None of the values below was calculated or measured; each is a machine-learned estimate of what the named method would yield. Some random noise has been added.

This section concerns an extra Cu atom between lattice sites located at the Si(110)/Pt3In boundary (remark: an idealized interface), whose dopant segregation energy in ML-estimated r2SCAN is -1.52 eV.
Note that the ML-estimated r2SCAN segregation energy per atom (most stable interface position minus a position inside the semiconductor) for As substituting for Si at the junction of Nb and Si(110) (remark: an idealized interface) is about -0.6 eV.
ML-estimated r2SCAN predicts the dopant segregation energy for V3Si on Si(110) with interstitial Pd at the interface (remark: an idealized interface) to be about -1.8 eV.
The value we adopt for the ML-estimated r2SCAN segregation energy (dopant energy at the best interface site minus that inside the semiconductor) of S substituting for Si at the interface between BaSi6 and Si(001) (remark: an idealized interface) is -3.3 eV.
Within ML-estimated r2SCAN, the interface segregation energy (referenced to the dopant inside the semiconductor, negative if the best interface site attracts it) for Sn on a host lattice site located at the Si(111)/Mo3Ge (A15) boundary (remark: an idealized interface) comes to 0.0 eV.
For N at a site normally held by Si at the interface between Sn (white tin) and Si(001) (remark: an idealized interface), the segregation energy (energy change on moving the dopant from inside the semiconductor to its most stable interface site) at the ML-estimated r2SCAN level of theory is about -2.1 eV.
The short answer is that the ML-estimated r2SCAN interfacial segregation energy (energy at the preferred interface site, taking the semiconductor interior as zero) for one vanadium atom in an interstitial position at an interface site in the Ni2Ge/Si(110) stack (remark: an idealized interface) is about -2.31 eV.
In the case of Al at a site normally held by Si at the HfSi/SiGe(110) interface (remark: an idealized interface), the bulk-to-interface segregation energy from ML-estimated r2SCAN is -0.8 eV.
For N substituting for Si at the interface that Si(001) forms with Cu (remark: an idealized interface), the bulk-to-interface transfer energy (dopant energy at the best interface site minus that in the semiconductor) expected from ML-estimated r2SCAN is -1.9 eV.
Evaluating the interface segregation energy (referenced to the dopant inside the semiconductor, negative if the best interface site attracts it) for a single S interstitial at the buried interface of TaGe2 (CrSi2 type)-covered Ge(110) (remark: an idealized interface) with ML-estimated r2SCAN gives -1.9 eV.
ML-estimated r2SCAN predicts the interface segregation energy (referenced to the dopant inside the semiconductor, negative if the best interface site attracts it) for the Ni interstitial at the plane of contact between WGe2 and Si(001) (remark: an idealized interface) to be -1.18 eV.
If you need the segregation energy (final minus initial energy as the dopant leaves the semiconductor interior for the best interface site) for Y3Si5 on Ge(001) with one N atom in an interstitial position at the interface (remark: an idealized interface), ML-estimated r2SCAN gives -2.5 eV.
